Surrogate-model predictions

We ran estimated r2SCAN+rVV10 on a ZrTe2(0001)/Sr2PdO3(001) stack (remark: this method failed a lab check: work of separation) and found that its work of separation W_sep is 0.51 J/m2.

When P63/mmc Tl(10-10) on Pm-3m NiAl(110) is calculated with estimated r2SCAN+rVV10, the work of separation W_sep is 1.41 J/m2.

We ran estimated r2SCAN+rVV10 on a Ta2N(10-10)/Sn2S3(001) stack (remark: this method failed a lab check: work of separation) and found that its work of separation W_sep is 2.55 J/m2.

When Fm-3m HfB12(110) on R-3c LaAlO3(10-14) is calculated with estimated r2SCAN+rVV10 (remark: this method failed a lab check: work of separation), the work of separation W_sep is 2.68 J/m2.